Neural-network predictions for materials that may not exist (not simulated directly):

Crystal  Symmetry  System  Functional  Remark  Result
Y₃Al₅S₁₂  C2  Be on the Al site (Be_Al)  an ML model of the study of a defect (r²SCAN+rVV10, against HSE06's band edges)  further charges may be stable  defect formation energy at mid-gap under the most favorable growth conditions 0.48 eV
Er₂Ga₁₀MoOs₃W  P4/mbm  -  ML-r²SCAN  -  plasma frequency 2.01 eV
IrPb₂Ga  I4/mmm  -  ML-r²SCAN+rVV10  -  predicted band gap 0.00 eV
(332) Pd₄As₃ surface  I4̄3d  -  ML-RPBE  -  DFT (RPBE) adsorption energy for S* -0.26 eV
Li₂UO₄  P1̄  -  ML-r²SCAN  -  G 32.9 GPa
AgAu₂Hg₃O₆  Cmcm  -  ML-HSE  -  enthalpy of formation -0.13 eV/atom
(010) SnTe₂ surface  P2₁/c  -  ML-r²SCAN+rVV10  -  E_vac − E_VBM 5.17 eV
silicon boron lanthanum oxynitride glass (Si₀.₆₁B₀.₂₆La₀.₁₃O₁.₂₄₇N₀.₃₇₂)  -  -  ML-r²SCAN with HSE06's shift  a learned potential made the glass; this method failed a lab check  predicted Eg (Tauc) 5.46 eV
amorphous Si47B19Ca19Ti15 oxide  -  -  ML-r²SCAN  a learned potential made the glass  zero-frequency dielectric constant 7.16
YCu₃Ge₂  P6/mmm  neutral missing Ge atom (V_Ge), Ge-rich  ML-r²SCAN  -  ΔEf 0.54 eV
diamond (001) with a TiRe overlayer  -  -  ML-r²SCAN with HSE06 band edges  this method failed a lab check  barrier height ΦBn 4.09 eV
non-crystalline Zr₀.₄₈Ta₀.₂₁Y₀.₁₉Si₀.₁₂  -  -  ML-r²SCAN  a learned potential made the glass  mass per unit volume 7.47 g/cm3
KNb(VO₄)₂  C2/m  -  ML-r²SCAN  -  εs 15.5
Fm-3m Ac(111) on P63/mmc BN(0001), fit 2  -  -  ML-r²SCAN+rVV10 with HSE06 band edges  this method failed a lab check  barrier height ΦBn 1.06 eV
SnO₂ (100) with a K (110) overlayer  -  -  ML-r²SCAN+rVV10  this method failed a lab check  interfacial work of separation 1.31 J/m^2
6H-perovskite Ba₃MgRu₂O₉  -  neutral missing O atom (V_O), O-rich  ML-r²SCAN+U  -  ΔEf 3.70 eV
Zn₂TiSiN₄  Pmn2₁  -  ML-r²SCAN  -  isotopically pure average lattice thermal conductivity at room temperature (r2SCAN, BTE) 35 W m-1 K-1
(311) Rb₅N₂ surface  C2/c  -  ML-r²SCAN  -  surface energy σ 0.08 J/m^2
CaTiO₃ (100) with a Pb (111) overlayer  -  -  ML-r²SCAN+rVV10  this method failed a lab check  interfacial work of separation 0.48 J/m^2
Ho₂CrO₆  C2/c  -  ML-HSE  -  ε_inf 4.28
BiTaO4  Pnc2  -  ML-r²SCAN  without LO-TO splitting  highest-frequency Γ mode without LO–TO splitting 836 1/cm
Hg4SeTe3  Pmn21  -  ML-HSE06+SOC  -  average electron effective mass 0.050 m_e
amorphous Zr61Al39 oxynitride with 14% N  -  -  ML-r²SCAN  a learned potential made the glass  zero-frequency dielectric constant 19.2
(001) GeTiO₄ surface  Cmcm  from the bulk band edges  ML-HSE  -  E_vac − E_VBM 7.82 eV
La₂RhMn₃Ge₄  P4̄m2  -  ML-r²SCAN  -  G 56 GPa
MgV₂Pt₃Ge₃  Imm2  missing vanadium atom (Va_V)  ML-DD-RSH-CAM  further charges may be stable  trap level Et − Ev (-/0) 0.45 eV
Ca  P6₃/mmc  Ca vacancy diffusion, path: the easiest  ML-r²SCAN on a learned potential's paths  -  E_mig 0.33 eV
(301) AgZnAsSe₄ surface  I4̄  -  ML-r²SCAN  -  surface energy σ 0.32 J/m^2
Sr10Co6Te3W3O34  P-1  -  ML-r²SCAN+U and HSE06  -  εs 30.0
Ti2Nb2H3Ir2Rh4  F-43m  -  ML-r²SCAN  -  G 94 GPa
β-Ga₂O₃ (2̄01) with a HfSi₂ overlayer  -  -  ML-r²SCAN  -  γ_int -2.35 J/m^2
Mo(110) on MoSi2(001) (molybdenum disilicide structure)  -  -  ML-r²SCAN+rVV10  this method failed a lab check  interfacial work of separation 4.75 J/m^2